Surrogate-model predictions for materials that may not exist (not simulated directly)

At the ML-hybrid DFT (HSE06) level, La2O3 (space group Cmcm) shows an estimated minimum direct energy gap of 4.9 eV.